Estimated by a model fitted to DFT

formula  method  remark  work of separation [J/m²]
Ag(111) [Fm-3m]/Hf$_3$Al$_3$C$_5$(0001) [P6$_3$/mmc]  ML-predicted r2SCAN+rVV10  -  2.65
Ta$_2$B(211) [I4/mcm]/NiSb(10-11) [P6$_3$/mmc]  ML-predicted r2SCAN+rVV10  -  3.62
P21/c MoO2(100) on I4/mmm Sr4P2O(101)  ML-predicted r2SCAN+rVV10  this method failed a lab check: work of separation  1.45
HfRu(111) [Pm-3m]/RhTe(10-11) [P6$_3$/mmc]  ML-predicted r2SCAN+rVV10  -  3.6
TiN(100) [Fm-3m]/Th(111) [Fm-3m]  ML-predicted r2SCAN+rVV10  -  2.16
Cu3Au(111) on Pd-ended PdCoO2(0001) (delafossite structure)  ML-predicted r2SCAN+rVV10  this method has passed no lab check, and failed one on pairs that react  3.87
HoMg(110) [Pm-3m]/Nb$_2$GaC(10-10) [P6$_3$/mmc]  ML-predicted r2SCAN+rVV10  -  2.25
Co(0001) on a RuSi(110) (caesium chloride structure) substrate  ML-predicted r2SCAN+rVV10  this method has passed no lab check, and failed one on pairs that react  3.82
CrB(010) [Cmcm]/MgGeP$_2$(001) [I-42d]  ML-predicted r2SCAN+rVV10  this method failed a lab check: work of separation  3.41
R-3m Pt2Te3(0001) on I4/m Nb5Se4(110)  ML-predicted r2SCAN+rVV10  -  0.55
CaP(10-10) [P-62m]/AlP(110) [F-43m]  ML-predicted r2SCAN+rVV10  -  1.24
SiC(111)B [F-43m]/Na$_2$PtO$_2$(011) [Immm]  ML-predicted r2SCAN+rVV10  -  1.71